ML-PBE0 predicts that B on the Si site in SiO<sub>2</sub> (silica) (space group P3<sub>2</sub>21) (remark: further charges may be stable) has a transition level above valence band (+1/0) of 0.55 eV.

ML-r2SCAN+rVV10 with HSE06 band edges predicts that tetragonal AlInAs<sub>2</sub>(100) [zincblende (110)] on a rhombohedral RbHoSe<sub>2</sub>(0001) substrate, coincidence cell 2 (remark: 4f levels left out) has a valence offset (film less substrate) of -1.13 eV.

ML-r2SCAN gives CaNa<sub>2</sub>ScF<sub>8</sub> (space group P-1) a shear modulus of 22.8 GPa.

ML-r2SCAN+U and HSE06 predicts that K<sub>2</sub>BaMnV<sub>2</sub>O<sub>8</sub> (space group P-3) has an electronic permittivity of 3.43.

ML-r2SCAN predicts that Ti3BeZn2O9 (space group P21/c) has a shear modulus of 74 GPa.

ML-r2SCAN gives Ba2LaAgO6 (space group Fm-3m) a hole mass of 2.63 m_e.

ML-r2SCAN+rVV10 gives a-Al<sub>0.55</sub>Sc<sub>0.45</sub>O<sub>1.5</sub> (remark: a learned potential made the glass) a density of 3.46 g/cm³.

ML-HSE06 on a learned potential's paths predicts that interstitial Se diffusion in Na<sub>4</sub>Sr<sub>2</sub>Ge<sub>3</sub>Pb<sub>3</sub>Se<sub>8</sub>S<sub>4</sub> (space group P1) (path: the easiest) has a migration barrier of 0.57 eV.

ML-r2SCAN+rVV10 predicts that NiAl(110)/MoSi<sub>2</sub>(110) (remark: this method failed a lab check) has a work of separation of 3.37 J/m².

ML-r2SCAN+rVV10 predicts that Pb(001) on Mo2N(100) (anti-anatase structure) (remark: this method failed a lab check) has a work of separation of 1.68 J/m².

ML-r2SCAN predicts that Ca<sub>2</sub>IrTaO<sub>6</sub> (space group Fm-3m) has a static dielectric constant of 22.5.

ML-r2SCAN predicts that an amorphous SiO<sub>2</sub>/HfO<sub>2</sub> stack with an oxide layer whose cations are 75% samarium and 25% cerium (remark: a learned potential made the glass; this method failed a lab check; the HfO2 is largely crystalline) has a threshold shift of -0.492 V.

ML-HSE06 with spin–orbit coupling gives Hg<sub>x</sub>Cd<sub>1−x</sub>Te (x = 0.4375)/ZnTe, coherently strained to (001)-oriented CdTe (remark: this method failed a lab check) an electron barrier from the first layer into the second of 0.89 eV.

ML-r2SCAN predicts that CoPb on a-ZrO<sub>2</sub> (remark: a learned potential made the glass; this method failed a lab check) has an effective work function of 4.22 eV.

ML-BEEF-vdW, on RPBE's structures gives the (0001) NiIr<sub>2</sub>Ge<sub>3</sub> surface (space group R-3c) an adsorption energy of O by BEEF-vdW of 0.82 eV.

ML-r2SCAN predicts that BaNb<sub>2</sub>N<sub>4</sub> (space group Cc) has a static dielectric constant of 13.8.